Estimates, from a fitted model

# ML-estimated bulk modulus [gigapascals]; ML-estimated volume per atom [Å³]; ML-estimated Young modulus [GPa]
Sr(BrO3)2: 32, 16.37, 41.7
Au2BaC4N4: 20, 19.75, 25.9
Cd0.96Be0.04Te: 43, 32.8, 39.0
Tb4As3: 80, 24.5, 107
Ca1.01Hf0.101Sn0.909Fe0.01Si0.98O5: 120, 12.26, 140
Cs2F2Fe2OS2: 27, 22.9, 36.8
Ba0.92Ni4Sb4.84Sn7.16: 80, 22.9, 110
Al2HgO4: 180, 10.84, 166